Wherever a method is named below, the value is a machine-learned estimate of what it would give, not a calculation or measurement. Some random noise has been added.

In the surrogate HSE06 description of Ge substituting for Si paired with Cr substituting for Si at nearest-neighbour distance in silicon, the defect binding energy (pair and separate parts all uncharged, positive means bound) is 0.3 eV.
We report the surrogate r2SCAN segregation energy (final minus initial energy as the dopant leaves the semiconductor interior for the best interface site) for As occupying one Si site sitting between the Pt3Sn film and the Si(001) surface (remark: an idealized interface) as -0.9 eV.
In this work, the association energy (energy released on pairing, with all species neutral) for one F atom adsorbed on the sheet adjacent to Re occupying one Mo site in monolayer MoS2 at the surrogate HSE06 level is 1.1 eV.
The interstitial trapping energy for an extra Cl atom between lattice sites attached to a single S4V defect in Si (Fd-3m) (remark: all defects neutral), according to surrogate HSE06, is 2.1 eV.
Estimated pair dissociation energy (energy needed to split the neutral pair into isolated neutral defects) for a complex of interstitial Mn and one Ru atom in an interstitial position at nearest-neighbour separation in rutile SnO2 (surrogate HSE06): 0.0 eV.
